Surrogate-model predictions

| Crystal | Theory | Remark | Work of separation [J/m2] |
|---|---|---|---|
| Ca (111) (Fm-3m)/Sr3Ti2O7 (001) (I4/mmm) interface | ML-r2SCAN+rVV10 | this method failed a lab check: work of separation | 0.9 |
| Cu(111) on VC(001) (rock salt structure) | ML-r2SCAN+rVV10 | this method has passed no lab check, and failed one on pairs that react | 2.5 |
| NbN (10-10) (P-6m2)/IrGe (011) (Pnma) interface | ML-r2SCAN+rVV10 | - | 1.1 |
| Fe4N (100) (Pm-3m)/Ta2B (101) (I4/mcm) interface | ML-r2SCAN+rVV10 | - | 5 |